Machine-learning estimates (not first-principles results):

With ML-r2SCAN+rVV10, we obtain for the orthorhombic Y₃Ge₅(011)/monoclinic Ba₃P₁₄(011) interface (remark: this method failed a lab check) a work of interfacial separation of 0.7 J/m2.
With ML-r2SCAN+rVV10, we obtain for amorphous In78Si17Zr5 oxide (remark: a learned potential made the glass) a dens. of 6.1 g/cm^3.